Estimates, from a fitted model

Columns: ML-estimated bulk modulus [GPa]; ML-estimated linear thermal expansion coefficient [10⁻⁶/K]
Al0.0539In0.4851Nb3Te4 73, 12
YZnInS4 68, 9
ordered SnTe0.5Se0.5 38.6, 17
MnO0.03S0.97 61, 9
Li3Zn3Si3Sb7 45.7, 13
Ag2Mg(CO3)2 86, 17
EuCo10Mo2 178, 10
NdFeAsO0.97F0.03 95, 13
NH4As4O6Cl 25.0, 23
KCo5O8 [Pbca] 126, 12
CaP2 50, 13
Ba0.42Ni4N10.42Sn1.58 129, 10
La2P12Ru25 228, 10
LuCdCo4 134, 13
Sr3Fe2(SiO4)3 136, 7.2
Li24Si136 86, 6.4
SrV1.99P0.01O6 85, 11
CoPtO3 192, 9
Mo2Al2C 174, 8
Nb1.03Ta0.04S2 56, 11
Ce6SnW13 146, 6.8
Zr5Ge2C3 173, 7.7
GeBrF 16.6, 28
Ti3P 145, 10